Surrogate-model predictions

Task: estimate the ML-r2SCAN+rVV10 result for a RuAl(110) coating on V-ended SrVO3(001) (cubic perovskite type) (remark: this method has passed no lab check, and failed one on pairs that react).
Answer: interfacial cleavage energy 1.92 J/m²

Q: What does ML-r2SCAN+rVV10 give for Pm-3m LuPd(111) on I4/mmm VNi3(001)?
A: The work of separation (WoS) is 3.45 J/m².

Task: estimate the ML-r2SCAN+rVV10 result for a film of tetragonal BaNb4O6(100) on cubic Pd3Sn(100).
Answer: work of separation (WoS) 3.36 J/m²

Task: estimate the ML-r2SCAN+rVV10 result for a La(001) coating on AlF3(01−12) (rhombohedral trifluoride type) (remark: this method failed a lab check: a work of adhesion's change between two substrates).
Answer: interfacial cleavage energy 1.01 J/m²

Task: estimate the ML-r2SCAN+rVV10 result for a film of cubic HoTl(111) on cubic YZn(111).
Answer: work of separation (WoS) 2.62 J/m²

Q: What does ML-r2SCAN+rVV10 give for I41md NbP(101) on Cmcm BaPd(010)?
A: The work of separation (WoS) is 2 J/m².

Q: What does ML-r2SCAN+rVV10 give for a film of tetragonal TiAl(110) on orthorhombic Ca2Ge(001) (remark: this method failed a lab check: work of separation)?
A: The work of separation (WoS) is 1.43 J/m².

Q: What does ML-r2SCAN+rVV10 give for a film of α-Cr2O3(01-12) on tetragonal NiSi3P4(100)?
A: The work of separation (WoS) is 0.97 J/m².

Q: What does ML-r2SCAN+rVV10 give for a film of tetragonal WSi2(001) on cubic BaS(100) (remark: this method failed a lab check: work of separation)?
A: The work of separation (WoS) is 0.81 J/m².

Q: What does ML-r2SCAN+rVV10 give for a film of monoclinic Cu2SiS3(010) on cubic CdS(110)?
A: The work of separation (WoS) is 0.51 J/m².

Q: What does ML-r2SCAN+rVV10 give for a film of hcp Os(0001) on cubic LaPd3(111)?
A: The work of separation (WoS) is 3.45 J/m².

Task: estimate the ML-r2SCAN+rVV10 result for a CuZn(110) coating on Ti5Si3(10−10) (Mn5Si3 type) (remark: this method has passed no lab check, and failed one on pairs that react).
Answer: interfacial cleavage energy 3.48 J/m²

Q: What does ML-r2SCAN+rVV10 give for a film of rock-salt LiF(100) on chalcopyrite CaGeN2(100)?
A: The work of separation (WoS) is 0.62 J/m².

Task: estimate the ML-r2SCAN+rVV10 result for P213 PdGa(100) on Im-3m V(110).
Answer: work of separation (WoS) 3.67 J/m²

Task: estimate the ML-r2SCAN+rVV10 result for a film of hexagonal Ru7B3(0001) on trigonal Ge2As2Te5(0001) (remark: this method failed a lab check: work of separation).
Answer: work of separation (WoS) 2.21 J/m²

Q: What does ML-r2SCAN+rVV10 give for a film of tetragonal YSi2(103) on monoclinic HgCdO2(11-1) (remark: this method failed a lab check: work of separation)?
A: The work of separation (WoS) is 2.01 J/m².

Task: estimate the ML-r2SCAN+rVV10 result for a Ce(001) coating on OsO2(110) (rutile type) (remark: this method has passed no lab check, and failed one on pairs that react).
Answer: interfacial cleavage energy 5.34 J/m²

Task: estimate the ML-r2SCAN+rVV10 result for Pnma GdGaO3(100) on Fm-3m GeTe(110).
Answer: work of separation (WoS) 0.51 J/m²

Q: What does ML-r2SCAN+rVV10 give for Fm-3m Ca(111) on P4/mbm Nb3Si2(100)?
A: The work of separation (WoS) is 2.01 J/m².

Task: estimate the ML-r2SCAN+rVV10 result for a Ca(111) coating on Ti2N(110) (anti-rutile type) (remark: this method has passed no lab check, and failed one on pairs that react).
Answer: interfacial cleavage energy 1.87 J/m²

Task: estimate the ML-r2SCAN+rVV10 result for Pm-3m ZrRu(100) on R-3m RbLaSe2(0001) (remark: this method failed a lab check: work of separation).
Answer: work of separation (WoS) 0.4 J/m²

Q: What does ML-r2SCAN+rVV10 give for a film of tetragonal TmOI(001) on β-BeO2H2(011)?
A: The work of separation (WoS) is 0.22 J/m².

Task: estimate the ML-r2SCAN+rVV10 result for a film of chalcopyrite MgGeP2(001) on pyrite-type PtAs2(110).
Answer: work of separation (WoS) 1.74 J/m²

Q: What does ML-r2SCAN+rVV10 give for a Rh(111) coating on TaC(110) (rock salt type) (remark: this method has passed no lab check, and failed one on pairs that react)?
A: The interfacial cleavage energy is 5.27 J/m².